# Output of a DFT surrogate for possibly hypothetical materials (not first-principles results)

CaPdIn2Al [Imm2] by ML-r2SCAN → real relative permittivity (n² − k²) at 633 nm -8.5